Estimates for ideal, clean interfaces

formula; functional; remark; result
Nb2AlC (0001)/PrHg (110) stack; surrogate r2SCAN+rVV10; -; separation work 2.85 J/m^2
TaN (10-11) [P-62m]/InF3 (10-11) stack; surrogate r2SCAN+rVV10; this method failed a lab check: work of separation; separation work 2.48 J/m^2
δ-NbN (100)/TiB (001) stack; surrogate r2SCAN+rVV10; -; separation work 4.91 J/m^2
WC (10-11)/YB2 (11-20) stack; surrogate r2SCAN+rVV10; -; separation work 4.36 J/m^2
SrSn (010)/MgMoN2 (0001) stack; surrogate r2SCAN+rVV10; this method failed a lab check: work of separation; separation work 1.73 J/m^2
Ir2Si (010)/Cu3TaSe4 (100) stack; surrogate r2SCAN+rVV10; this method failed a lab check: work of separation; separation work 1.32 J/m^2
MoB2 (01-12)/LaS (100) stack; surrogate r2SCAN+rVV10; -; separation work 2 J/m^2
Ga (010)–ZnWO4 (010) interface; surrogate r2SCAN+rVV10; this method failed a lab check: a work of adhesion's change between two substrates; ideal work of separation (W_sep) 0.54 J/m^2
Sb (0001)/Cr3C (010) stack; surrogate r2SCAN+rVV10; -; separation work 2.96 J/m^2
Pt2Te3 (0001)/ScPd3 (100) stack; surrogate r2SCAN+rVV10; -; separation work 1.8 J/m^2
Hf3AlN (001)/Rh (111) stack; surrogate r2SCAN+rVV10; -; separation work 5.08 J/m^2
Cu3Au(111) on ReO3(110) (rhenium trioxide structure); surrogate r2SCAN+rVV10; this method has passed no lab check, and failed one on pairs that react; ideal work of separation (W_sep) 0.84 J/m^2
Pnma MoO3(100) on I4/m XeIF7(001); surrogate r2SCAN+rVV10; -; separation work 0.09 J/m^2
Mo (110)/Dy2O2Te (101) stack; surrogate r2SCAN+rVV10; this method failed a lab check: work of separation; separation work 1.72 J/m^2
P4/mmm CuAu(110) on P212121 GeF2(011); surrogate r2SCAN+rVV10; this method failed a lab check: work of separation; separation work 0.52 J/m^2
R-3c Al2O3(11-23) on P4/mmm Ca3BN3(110); surrogate r2SCAN+rVV10; -; separation work 1.92 J/m^2
P213 CoSi(100) on Cmcm CsCuO(100); surrogate r2SCAN+rVV10; this method failed a lab check: work of separation; separation work 0.98 J/m^2
Sr3Sn2O7 (100)/IrP3 (100) stack; surrogate r2SCAN+rVV10; -; separation work 1.22 J/m^2
HfC (100)/La2Sn2O7 (100) stack; surrogate r2SCAN+rVV10; this method failed a lab check: work of separation; separation work 1.82 J/m^2
Ba2Bi2O5 (10-1)/BaMg2P2 (0001) stack; surrogate r2SCAN+rVV10; -; separation work 0.98 J/m^2
SrPd2 (111)/Si (110) stack; surrogate r2SCAN+rVV10; this method failed a lab check: work of separation; separation work 2.29 J/m^2
Pm-3m SrHg(110) on F-43m AlSb(110); surrogate r2SCAN+rVV10; this method failed a lab check: work of separation; separation work 1.25 J/m^2
P-3m1 Ti2O(10-10) on Cmcm ScGe(111); surrogate r2SCAN+rVV10; -; separation work 3.27 J/m^2
HfSiS (001)/TiAl (101) stack; surrogate r2SCAN+rVV10; -; separation work 1.67 J/m^2